Rough figures, taken from calculations and perturbed at random

Calculations on the Al_Hf substitutional defect in the first coordination shell of one Si atom in place of a host Hf atom in monoclinic HfO2 (space group P21/c) with approximate HSE06 (remark: the host may rearrange around Al_Hf–Si_Hf(+1)) yield a transition level above valence band (+1/0) of -0.3 eV.